# Machine-learning estimates for real and hypothetical materials (not first-principles results)

According to ML-HSE06 + spin-orbit coupling, an InAlSb (In fraction 0.375)/InAlP (In fraction 0.5625) heterostructure, coherently strained to (001)-oriented GaSb (remark: this method failed a lab check) has a ΔEc (In0.5625Al0.4375P relative to In0.375Al0.625Sb) of -0.60 eV.
At the ML-r²SCAN+rVV10 level, amorphous In15Ge4Se81 (remark: a learned potential made the glass) shows an E-modulus of 18.8 GPa.
At the ML-RPBE level, the (110) Mn2Te3Sr3 surface (space group #35) shows a RPBE adsorption energy of N of 0.67 eV.
According to ML-r²SCAN, NbSr deposited on amorphous ZrO2 (remark: a learned potential made the glass) has an unrelaxed W_sep of 2.91 J m-2.
At the ML-r²SCAN+rVV10 level, the (10-11) Sc2ZnN surface (space group #194) shows an E_surf of 1.43 J m-2.
At the ML model of a dielectric-dependent hybrid + spin-orbit coupling level, PbSnO3/PbZr0.25Ti0.75O3 on Ba0.5Pb0.5TiO3(001) (remark: this method failed a lab check) shows a ΔEv (PbSnO3 relative to PbZr0.25Ti0.75O3) of -0.48 eV.
According to ML-r²SCANh, CdAl4P4S (space group #160) has an estimated energy gap of 2.64 eV.
According to ML-r²SCAN, amorphous Hf50Al43Zn7 oxide (remark: a learned potential made the glass) has a DC dielectric constant of 14.5.
According to ML-r²SCAN, the (100) TaSn2 surface (space group #140) has a workfunction of 4.24 eV.
According to ML-GW (G₀W₀@r²SCAN), C26H31NO3 (space group #1) has an estimated energy gap of 6.02 eV.
At the ML-r²SCAN+rVV10 with HSE06 band edges level, the Ba(110)–Ca-terminated orthorhombic perovskite-structured CaSnO3(010) interface shows a ΦBn of -0.11 eV.
According to ML-r²SCAN+rVV10, cubic Ir(111) deposited on tetragonal ZnF2(110), lattice match 4 (remark: this method failed a lab check) has a work per unit area to separate the interface into two free surfaces of 0.73 J m-2.
According to ML-r²SCAN, TlCu2AlSe4 (space group #35) has a formation energy per atom of -0.51 eV per atom.
According to ML-r²SCAN, the (100) HgAs2S4 surface (space group #5) has a VBM depth below vacuum of 5.92 eV.
At the ML-r²SCAN+U level, the (010) CaVP2O7 surface (space group #2) (from the bulk band edges) shows a VBM depth below vacuum of 4.46 eV.
According to ML-r²SCAN, Ta6IrRh5 (space group #71) has an unscreened plasma frequency of 6.58 eV.
According to ML-r²SCAN, La3TlO (space group #221) has a bulk resistivity at room temperature of 31.5 μΩ-cm.
At the ML-r²SCAN level, a TiGe2 contact on GaAs(110) shows a γ_int of 0.98 J m-2.
At the ML-HSE06 level, magnesium incorporated on the sodium sublattice (Mg_Na) in CsNaTe (space group #129) (remark: further charges may be stable) shows a (+1/0) thermodynamic transition level above the valence band edge of 2.89 eV.
According to ML-r²SCAN, the (111) Y4VGe3 surface (space group #140) has an E_surf of 1.33 J m-2.
According to ML-r²SCAN with HSE06's shift, amorphous Te61Sr21La13Si5 oxide (remark: a learned potential made the glass; this method failed a lab check) has an estimated optical band gap (Tauc) of 3.83 eV.
At the ML-r²SCAN+rVV10 level, tetragonal LaOCl(001) deposited on rhombohedral LiPb(11-20) (remark: this method failed a lab check) shows a work per unit area to separate the interface into two free surfaces of 0.41 J m-2.
According to ML-r²SCAN, the (110) Ni4Ge surface (space group #87) has an E_surf of 2.08 J m-2.
At the ML-r²SCAN level, Ca3Pt2S6 (space group #15) shows an effective mass of holes of 1.86 m_e.
At the ML-r²SCAN level, Rh2PdAl8 (space group P-1) shows an unscreened plasma frequency of 4.23 eV.
At the ML-r²SCAN on a learned potential's paths level, Na migration by the interstitial mechanism in Na2Am2B2TeO10 (space group P21/c) (charge: 1, path: the easiest) shows an activation barrier for hopping of 0.24 eV.
According to ML-r²SCAN, the (111) surface of CsCuSiS4 (space group I4/mcm) has a VBM depth below vacuum of 4.86 eV.
At the ML-r²SCAN+rVV10 level, Sc4Te3Se3 in bilayer form (remark: this method failed a lab check) shows an energy per unit area required to separate the layers of 0.291 J m-2.
According to ML-r²SCAN, MgAgAuAl (space group #216) has a bulk modulus B0 of 106 GPa.
According to an ML model of a learned potential, Si0.5Y0.26Al0.24O1.75 glass has a mass per unit volume of 3.17 g cm⁻³.
At the ML-r²SCAN+rVV10 with HSE06 band edges level, the PdTe2/monolayer PtSe2 junction (remark: this method failed a lab check) shows a ΦBn of 0.75 eV.
At the ML-r²SCAN level, VMoGe4 (space group #123) shows a shear modulus G of 128 GPa.